ML estimates for real and hypothetical materials (not first-principles results):

Q: What does ML-DFT-r2SCAN give for the SiGe(110)–TiAl3 interface?
A: The interface energy is 1.0 J/m².

Q: What does ML-DFT-r2SCAN give for TiB on Si(111)?
A: The interface energy is 1.2 J/m².

Task: estimate the ML-DFT-r2SCAN result for Cr3Ga on ZnS(001).
Answer: interface energy 1.6 J/m²

Task: estimate the ML-DFT-r2SCAN result for the BeTe(001)–Ta2AlC interface.
Answer: interface energy 1.0 J/m²